These calculated values have been blurred a little, so none is exact.

At the approximate r2SCAN (VASP, relaxed) level, the shift of the electron barrier for B for Ge in plane 2 (site 7, with 1 Ti, 2 Ge and 1 Si as neighbours) at a contact of amorphous Ti0.50(Si,Ge)0.50 on Si0.5Ge0.5, wide sample 9 is about 0.0 eV.
As for Sb2Te3(0001)/SnS2(0001), the work of separation with approximate r2SCAN+rVV10 comes out at about 0.40 J/m².
The table lists the approximate r2SCAN+rVV10 with HSE06 band edges conduction offset (film less substrate) for InGaO3(10-10) with an Y2SiO5(10-1) overlayer as 3.81 eV.
The entry for indium incorporated on the silicon site surrounded by 1 Ni, 2 Ge and 2 Si (plane 2, site 4) in sample 4 of Si0.5Ge0.5 contacted with amorphous Ni0.50(Si,Ge)0.50 records the approximate HSE06 + spin-orbit coupling shift of the electron barrier as about 0.05 eV.
